Neural-network predictions for materials that may not exist (not calculations).

W4GaMnS8 (F-43m) / ML-DFT (r2SCAN) / vibrational free energy (100 K): 42.7 meV/atom
CsSbO3 (Fd-3m) / ML-DFT (r2SCAN) / vibrational free energy (100 K): 56.4 meV/atom
CrGaCl2F (P4/mmm) / ML-r2SCAN+U / vibrational free energy (100 K): 23.4 meV/atom
Ho2MnS2O14Te2 (P-1) / ML-DFT (r2SCAN) / vibrational free energy (100 K): 76.6 meV/atom
orthorhombic copper cadmium germanium selenide / ML-DFT (r2SCAN) / vibrational free energy (100 K): 19.7 meV/atom
BaRbAsO4 (Pnma) / ML-DFT (r2SCAN) / vibrational free energy (100 K): 52.6 meV/atom
SrP2 (P2_1/c) / ML-DFT (r2SCAN) / vibrational free energy (100 K): 33.0 meV/atom
AgLiO (I4/mmm) / ML-DFT (r2SCAN) / vibrational free energy (100 K): 53.1 meV/atom
TaLiCs2S4 (P-1) / ML-r2SCAN+rVV10 / vibrational free energy (100 K): 26.3 meV/atom
Zr3YC4 (P6_3/mmc) / ML-DFT (r2SCAN) / vibrational free energy (100 K): 63.4 meV/atom
CaGaO3 (Pnma) / ML-DFT (r2SCAN) / vibrational free energy (100 K): 58.4 meV/atom
Cr4Se3S3 (R3) / ML-r2SCAN+rVV10 / vibrational free energy (100 K): 38.1 meV/atom